ErMg2Hg3 (P-3m1) was studied in ML-r²SCAN, where its intrinsic resistivity at 300 K equals 18.5 μΩ cm.
GeGa (Pnma, orthorhombic) was studied in ML-r²SCAN, where its intrinsic resistivity at 300 K equals 23.7 μΩ cm.
Within ML-r²SCAN, LaRhAl4Ge2 (P4/mmm, tetragonal) is found to have an intrinsic resistivity at 300 K of 32.2 μΩ cm.
Within ML-r²SCAN, Ca8Pt2Si (Cm, monoclinic) is found to have an intrinsic resistivity at 300 K of 69 μΩ cm.
Within ML-r²SCAN, Al2InH2Pd2Au6 (Amm2, orthorhombic) is found to have an intrinsic resistivity at 300 K of 14.6 μΩ cm.
Within ML-r²SCAN, Zr3Al2Si (Fddd) is found to have an intrinsic resistivity at 300 K of 52 μΩ cm.
Lu6MgSe5 (C2/m, monoclinic) was studied in ML-r²SCAN, where its intrinsic resistivity at 300 K equals 48 μΩ cm.
ScNiAl (Pnma, orthorhombic) was studied in ML-r²SCAN, where its intrinsic resistivity at 300 K equals 31.9 μΩ cm.